Estimated by a model fitted to DFT

β-Si3N4, first-neighbour pair formed by C substituting for N and one Ga atom in place of a host Si atom by ML-predicted HSE06 (remark: shallow levels aren't counted) → transition level above valence band (+2/+1) 0.01 eV
zinc-blende GaAs (F-43m), single Ca atom replacing Ga with the Ta-on-Ga substitution as its nearest neighbour by ML-estimated HSE06 → binding energy (positive if they attract) (Ca_Ga(-1) + Ta_Ga(+2) → Ca_Ga–Ta_Ga(+1)) 0.61 eV
Hf0.5Zr0.5O2 in hafnia's polar orthorhombic form, with Hf and Zr in alternate (001) planes, nearest-neighbour pair of a single Al atom replacing Zr and one K atom in place of a host Hf atom by ML-estimated HSE06 (remark: shallow levels aren't counted) → CBM-referenced depth of ε(0/-1) 4.28 eV
CaF2 (Fm-3m), Sb interstitial in the +5 charge state, fluorite-type by surrogate r2SCAN → migration barrier 2.97 eV
c-Si, interstitial Be next to interstitial Ni by estimated HSE06 → stabilization energy of the pair in Be_i(0) + Ni_i(0) → Be_i–Ni_i(0) 0.41 eV
La2O3, +2 state of Sr interstitial, hexagonal by ML-r2SCAN → long-range migration barrier 1.5 eV
WC-type TaN, substitutional Na on the Ta sublattice diffusing with a Ta vacancy by ML-estimated r2SCAN → hopping barrier for long-range diffusion 3.67 eV
zinc-blende GaP (F-43m), Te on the P sublattice and substitutional Mo on the Ga site on neighbouring sites by surrogate HSE06 → Fermi-level-dependent binding energy at mid-gap 0.29 eV
baddeleyite-type HfO2, nearest-neighbor pair of a chromium atom at an interstitial site and scandium on the hafnium site by ML-estimated HSE06 (remark: shallow levels aren't counted) → transition level above valence band (-1/-2) 5.14 eV
cubic Sc2O3 (Ia-3), first-neighbour pair formed by La occupying one Sc site and the Mn interstitial by ML-estimated HSE06 (remark: shallow levels aren't counted) → thermodynamic charge transition level (+1/0) from the valence band 3.82 eV
germanium, Se_Ge with a neighbouring V_Ge in the -1 charge state by surrogate HSE06 → kinetic barrier to long-range diffusion 1.21 eV
sapphire (Al2O3), Be at a site normally held by Al next to Ba occupying one Al site by ML-HSE06 → binding energy (positive if they attract) (Ba_Al(+1) + Be_Al(0) → Ba_Al–Be_Al(+1)) 1.81 eV
monoclinic ZrO2 (P21/c), nearest-neighbour configuration of Re occupying one Zr site and one Al atom in place of a host Zr atom by surrogate HSE06 (remark: shallow levels aren't counted) → depth of the +3/+2 level below the CBM 4.88 eV
4H-SiC, Al on Si's site next to Re on Si's site by ML-HSE06 → fixed-charge binding energy (q = -2) -0.32 eV
Y3Al5O12, interstitial Ru in charge state +4, garnet by surrogate HSE06 → migration barrier 1.48 eV
bixbyite In2O3 (Ia-3), N interstitial as a nearest neighbour of Hf substituting for In by ML-predicted HSE06 → complex binding energy, Hf_In(+1) + N_i(+2) → Hf_In–N_i(+3) -0.61 eV
fluorite CeO2, F_O substitutional defect as a nearest neighbour of Ga on the Ce sublattice by ML-HSE06 (remark: shallow levels aren't counted) → transition level above valence band (+1/0) 0.65 eV
bixbyite Y2O3, Ga on Y's site next to In on Y's site by ML-estimated HSE06 → binding energy, neutral complex from neutral partners 0.2 eV
InGaZnO4 (P2/m), yttrium atom occupying a gallium site next to a Cr_i interstitial, an ordered alloy by ML-predicted HSE06 → binding energy (positive if they attract) (Y_Ga(0) + Cr_i(+3) → Y_Ga–Cr_i(+3)) 0.16 eV
zinc-blende GaSb, extra C atom between lattice sites and substitutional Sc on the Ga site on neighbouring sites by ML-estimated HSE06 (remark: shallow levels aren't counted) → 0/-2 ionization level above the VBM 0.68 eV
rutile GeO2, complex of Na substituting for Ge and a vacancy on the O site by surrogate HSE06 → charge-neutral pair binding energy 5.88 eV
rutile TiO2, Pd atom at an interstitial site with charge +4 by surrogate r2SCAN → diffusion barrier 1.41 eV
α-quartz SiO2 (P3221), Ge on Si's site next to Li on Si's site by ML-estimated HSE06 → binding energy (positive if they attract) (Ge_Si(0) + Li_Si(0) → Ge_Si–Li_Si(0)) 0.57 eV
ZrSiO4 (I41/amd), interstitial nitrogen diffusion, zircon-type, charge -1 by ML-predicted r2SCAN → kinetic barrier to long-range diffusion 1.34 eV